ML estimates for real and hypothetical materials (not calculations)

1. CuSiCr4Te8 (F-43m), neutral Cr vacancy, Cr-rich: ML-r2SCAN meta-GGA defect formation energy 1.9 eV
2. TiN(001) on SnO2(100) (rutile structure): ML-r²SCAN+rVV10 with HSE06 band edges electron barrier -0.7 eV
3. a-P$_{0.6}$Ta$_{0.4}$O$_{2.5}$/1L MoTe$_2$: ML-r²SCAN with hybrid band edges (remark: a learned potential made the glass; this method failed a lab check) electron barrier 0.5 eV
4. CaInNbO$_5$ (C2/c, No. 15): ML-r2SCAN meta-GGA shear modulus 35 GPa
5. melilite-type La$_2$Be$_2$GeO$_7$, (0 0 1)-oriented surface: ML-r2SCAN meta-GGA ionization potential 4.8 eV
6. KTiO(BO3) (Pnma), (001) surface: ML-r2SCAN meta-GGA ionization potential 5.6 eV
7. monoclinic CuAl (10-1) on top of hexagonal ZnS (10-10) [4H polytype]: ML-r²SCAN+rVV10 with HSE06 band edges (remark: this method failed a lab check) electron barrier 1.5 eV
8. TmSb2O5N (Pnma), (201) surface: ML-r2SCAN meta-GGA (remark: 4f levels left out) ionization potential 5.8 eV
9. Nb$_8$Cr$_6$Fe$_2$Si$_{11}$ (Ibam, No. 72): ML-r2SCAN meta-GGA mean linear thermal expansion at 300 K 8 ppm/K
10. MoIr/CdTe (001) contact: ML-r2SCAN meta-GGA interface energy 1.5 J/m²
11. Cu (001) deposited on BeO (10−10): ML-r²SCAN+rVV10 (remark: this method failed a lab check) work of separation 0.7 J/m²
12. PdF$_4$ (Fdd2, No. 43): ML-r2SCAN meta-GGA estimated band gap 1.2 eV
13. β-AlGaO$_3$/β-AlIn$_x$Ga$_{1-x}$O$_3$ (x = 0.25) heterojunction (substrate: β-Ga$_2$O$_3$(010)): an ML model of a dielectric-dependent hybrid+SOC (remark: this method failed a lab check) electron barrier from the first layer into the second -0.5 eV
14. CsCu$_2$SnF$_8$ (P-1, No. 2): ML-r2SCAN meta-GGA shear modulus 14 GPa
15. C$_7$H$_6$N$_4$Zn (C2/c, No. 15): ML-r²SCAN and r²SCAN+rVV10 static permittivity 3.6
16. orthorhombic ZnSiN$_2$ (010)/rhombohedral ZnSnO$_3$ (11-20) stack: ML-r²SCAN+rVV10 with HSE06 band edges valence offset (film less substrate) 0.9 eV